Rough figures, taken from calculations and perturbed at random

| Formula | Symmetry | System | Functional | Remark | (2-/3-) level relative to the valence band maximum [eV] |
|---|---|---|---|---|---|
| monoclinic HfO2 | P21/c | Sr substitutional on Hf complexed with a vacant O site (Sr_Hf–Vac_O) | approximate DFT-HSE06 | at or just beyond a band edge in HSE06 | 5.55 |